Approximate values from a learned model for known or invented materials (not first-principles results):

With ML-DFT-r2SCAN, we obtain for La2Ag3Zn4Al (P-4m2) a plasma frequency of 4.26 eV.
With ML-DFT-r2SCAN, we obtain for AuPdRu (P4/nmm) a plasma frequency of 5.76 eV.
With ML-DFT-r2SCAN, we obtain for RhTi$_3$Y$_3$ (Cmcm) a plasma frequency of 1.82 eV.
Calculations on Ge$_2$PtRh$_4$ (P4/mmm) with ML-DFT-r2SCAN yield a plasma frequency of 4.74 eV.
Calculations on Y2RhSi3 (P63/mmc) with ML-DFT-r2SCAN yield a plasma frequency of 2.73 eV.
With ML-DFT-r2SCAN, we obtain for AlCY (Cmcm) a plasma energy ħω_p (r2SCAN) of 2.63 eV.
With ML-DFT-r2SCAN, we obtain for Cr$_{12}$P$_6$S$_4$Se$_4$Sn$_7$ (P$\bar{6}$m2) a plasma frequency of 2.30 eV.
With ML-DFT-r2SCAN, we obtain for La$_6$Mg$_5$Pd (Cmmm) a plasma frequency of 2.56 eV.